ML-r2SCAN gives the lead aluminate(100) surface (space group Ama2) an ionization energy of 6.5 eV. ML-r²SCAN+rVV10 with HSE06 band edges gives a LaCuO<sub>3</sub> (01-12) (R-3c) contact on B<sub>4</sub>C (010) (Cm) (remark: this method failed a lab check) an electron barrier of 2.6 eV. ML-r2SCAN gives Y6WS12 (space group P21/m) a mean linear thermal expansion at 300 K of 11 ppm/K. ML-r²SCAN+rVV10 with HSE06 band edges gives gallium-site beryllium (Be<sub>Ga</sub>) in potassium sodium gallium antimonide K<sub>6</sub>Na<sub>3</sub>GaSb<sub>4</sub> (space group P6<sub>3</sub>/mmc) (in the growth that favours it most) (remark: further charges may be stable) a formation energy with Fermi level in mid gap of 0.6 eV.